Estimated by a model fitted to DFT

monoclinic HfO2 (P21/c), complex of P on the Hf site and Ti at a Hf site | ML-estimated HSE06 | binding energy for E_F pinned at the conduction band's bottom: -0.6 eV
monoclinic ZrO2 (P21/c), nearest-neighbor pair of an extra, interstitial chromium atom and substitutional strontium on the zirconium sublattice | surrogate HSE06 | binding energy of the pair in charge state -3: 0 eV